ML estimates for known or invented materials (not calculations)

[ML-r2SCAN and HSE06] tetragonal LuTaO₄ [I4₁/a]: static dielectric constant = 21.6
[ML-r2SCAN+rVV10 and HSE06] Tl4Rh2S5 [Cmc21]: static dielectric constant = 28.2
[ML-r2SCAN+rVV10 and HSE06] triclinic C₂₄H₁₈Cl₂N₄O₂ [P-1]: static dielectric constant = 4.02
[ML-r2SCAN and HSE06] KYbAuF7 [Cmmm]: static dielectric constant = 6.22
[ML-r2SCAN0] monoclinic YTi₂PO₈ [Pm]: static dielectric constant = 16.4
[ML-r2SCAN and PBEsol+U] La3GaCrS7 [P21]: static dielectric constant = 19.0
[ML-r2SCANh] RaTaAl5GaNO11 [P-1]: static dielectric constant = 10.6
[ML-r2SCAN meta-GGA] monoclinic Mg₂HfO₄ [C2/m]: static dielectric constant = 13.5
[ML-r2SCAN and r2SCAN+rVV10] triclinic Cs₂TlSb₇ [P-1]: static dielectric constant = 13.2
[ML-r2SCAN meta-GGA] monoclinic RbCa(NH₂)₃ [P2₁/c]: static dielectric constant = 8.7
[ML-r2SCAN meta-GGA] monoclinic Ga₆O₃(PO₄)₄ [C2]: static dielectric constant = 6.49
[ML-r2SCAN meta-GGA] tetragonal MgSc₂O₄ [P4₁22]: static dielectric constant = 13.1